Approximate values: calculated results with some random noise added.

Turning to a β-Ga1.25Al0.75O3/β-Ga1.5Al0.5O3 heterostructure (substrate: β-Al0.5Ga1.5O3(−201)) (remark: this method failed a lab check: barrier for holes), the approximate dielectric-dependent hybrid+SOC valence-band offset (first layer minus the second layer) amounts to about -0.19 eV.
Note on WS2(0001) on a SrMg2Sb2(0001) substrate: valence-band offset (film minus the substrate) with approximate r2SCAN+rVV10 with HSE06 band edges is about -0.74 eV.
At the approximate r²SCAN level, the minimum segregation energy for the Ag host with Sn solute at T = 500 K is about -0.21 eV.
With the approximate r2SCAN (Ansatz, on VASP's structure, spin orbit: False) functional, the segregation energy relative to the bulk for the Si/amorphous Ti0.50Si0.50 interface (sample 15) with In in place of Si at site 4 of layer 2 (neighboring atoms: 1 Ti and 4 Si) works out to -1.2 eV.
For an Al0.9375In0.0625As/Ga0.6875Al0.3125As heterostructure (substrate: GaAs(110)), the approximate HSE06+SOC valence-band offset (first layer minus the second layer) is -0.14 eV.
With approximate r²SCAN, the lowest energy found relative to the nearest-neighbour configuration for defects 4.01 Å apart in charge state 0 for the F-Mg pair (F(O)–Mg(In)) in bixbyite In2O3 is about 0.25 eV.
With the approximate HSE06 functional, the ΔE_m for migration in the (0 0 1) plane for diffusion of interstitial Ge in hexagonal La2O3 (P-3m1, neutral) (remark: The lowest form's or the saddle's largest moves, in the smaller cell and then in HSE06, add up to over 0.8 Å, so HSE06's value is less sure) works out to about 0.76 eV.
We consider the O interstitial at the interface between the Ge layer and the underlying Si0.25Ge0.75(001) (1.59×10¹⁴ cm⁻²) (remark: the alloy is an ordered stand-in), for which the approximate HSE06 interface segregation energy with respect to a bulk-like site in Si0.25Ge0.75 is -0.02 eV.
Approximate r²SCAN | As on Si's site next to P on Si's site in zinc-blende SiGe (F-43m, an ordered alloy) (remark: As_Si–P_Si can rearrange into a lower defect) | lowest energy found relative to the nearest-neighbour configuration for defects 5.55 Å apart in charge state +2 | about 0.00 eV
Property: donor ionization energy (0/+); system: the Ge-Zn pair (Ge(Si)–Zn(Si)) in diamond cubic Si (Fd-3m); approximate HSE06 value: about 1.73 eV.
The predicted pair binding energy (> 0 is attractive) for Fermi energy at the valence band edge for the Al-B pair (Al(Si)–B(Si)) in diamond cubic Si (remark: Al_Si–B_Si(0) may not be converged), using approximate HSE06, is about 0.63 eV.
Within approximate r²SCAN, the ΔG_seg (bulk → GB) for B in Ir at 650 K comes to -1.88 eV.
Method: approximate PBE0; property: (3-/2-) defect level above the top of the valence band; structure: the Mg-vacancy pair (Mg(Zn)–V(In)) in monoclinic InGaZnO4 (P2/m, modeled as an ordered alloy) (remark: Mg_Zn–v_In(-2) can rearrange into a lower defect; Mg_Zn–v_In(-3) can rearrange into a lower defect; Mg_Zn–v_In can rearrange into a lower defect); value: 2.0 eV.
